Surrogate-model predictions

* hexagonal WC(10$\bar{1}$0)/tetragonal TaP(101): ML-estimated r2SCAN+rVV10 W$_{sep}$ 3.54 J/m^2
* P6/mmm LaGa2(0001) on F-43m GaP(110): ML-estimated r2SCAN+rVV10 (remark: this method failed a lab check: work of separation) W$_{sep}$ 1.93 J/m^2
* cubic Pd$_{16}$S$_7$(110)/cubic C(100): ML-estimated r2SCAN+rVV10 (remark: this method failed a lab check: work of separation) W$_{sep}$ 4.54 J/m^2
* orthorhombic Zr$_3$AlN(021)/hexagonal NiSb(0001): ML-estimated r2SCAN+rVV10 W$_{sep}$ 4 J/m^2
* cubic Cs$_2$TeCl$_6$(110)/chalcopyrite CuAlTe$_2$(110): ML-estimated r2SCAN+rVV10 W$_{sep}$ 0.41 J/m^2
* orthorhombic SrSi$_6$N$_8$(100)/rhombohedral KErTe$_2$(10$\bar{1}$4): ML-estimated r2SCAN+rVV10 W$_{sep}$ 1.22 J/m^2
* tetragonal Ti$_5$Si$_4$(101)/cubic ScAuSn(110): ML-estimated r2SCAN+rVV10 (remark: this method failed a lab check: work of separation) W$_{sep}$ 2.63 J/m^2
* La(111) on TiO2(001) (brookite structure): ML-estimated r2SCAN+rVV10 (remark: this method failed a lab check: a work of adhesion's change between two substrates) W$_{sep}$ 2.14 J/m^2
* interface between Sc(0001) and ReO$_3$(110) (rhenium trioxide structure): ML-estimated r2SCAN+rVV10 (remark: this method has passed no lab check, and failed one on pairs that react) W$_{sep}$ 4.08 J/m^2
* Cmcm ScGe(111) on P-3m1 SrMg2As2(10-11): ML-estimated r2SCAN+rVV10 (remark: this method failed a lab check: work of separation) W$_{sep}$ 0.9 J/m^2
* cubic TmAu(111)/hexagonal WC(10$\bar{1}$1): ML-estimated r2SCAN+rVV10 W$_{sep}$ 3.18 J/m^2
* hexagonal Ru(10$\bar{1}$0)/tetragonal MgH$_2$(110): ML-estimated r2SCAN+rVV10 (remark: this method failed a lab check: work of separation) W$_{sep}$ 2.7 J/m^2
* hexagonal Ru$_2$B$_3$(10$\bar{1}$0)/orthorhombic Cr$_3$C$_2$(101): ML-estimated r2SCAN+rVV10 W$_{sep}$ 5.32 J/m^2
* L12 ThRh$_3$(100)/NaCl-type GdSb(100): ML-estimated r2SCAN+rVV10 W$_{sep}$ 3.7 J/m^2
* rhombohedral Bi(0001)/cubic ScB$_{12}$(111): ML-estimated r2SCAN+rVV10 W$_{sep}$ 1.18 J/m^2
* orthorhombic Sr$_3$Sn$_2$O$_7$(100)/tetragonal AgLaOS(001): ML-estimated r2SCAN+rVV10 W$_{sep}$ 1.32 J/m^2
* P63/mmc Ti(0001) on Pm-3m VIr3(111): ML-estimated r2SCAN+rVV10 W$_{sep}$ 5.8 J/m^2
* L12 ThRh$_3$(110)/D03-ordered Fe$_3$Al(110): ML-estimated r2SCAN+rVV10 W$_{sep}$ 5.04 J/m^2
* t-HfO$_2$(001)/hexagonal CaIn$_2$P$_2$(0001): ML-estimated r2SCAN+rVV10 W$_{sep}$ 0.98 J/m^2
* P4/mbm Nb3Si2(110) on F-43m BAs(110): ML-estimated r2SCAN+rVV10 (remark: this method failed a lab check: work of separation) W$_{sep}$ 3.76 J/m^2
* Fd-3m Ti2C(100) on F-43m YNiSb(100): ML-estimated r2SCAN+rVV10 (remark: this method failed a lab check: work of separation) W$_{sep}$ 2.4 J/m^2
* rhombohedral IrF$_3$(10$\bar{1}$1)/orthorhombic Ge$_2$ON$_2$(010): ML-estimated r2SCAN+rVV10 W$_{sep}$ 1.88 J/m^2
* P42/mnm V8N(100) on Fm-3m Pd(110): ML-estimated r2SCAN+rVV10 W$_{sep}$ 4.98 J/m^2
* hexagonal PtSn(10$\bar{1}$0)/tetragonal TlInTe$_2$(110): ML-estimated r2SCAN+rVV10 (remark: this method failed a lab check: work of separation) W$_{sep}$ 1.09 J/m^2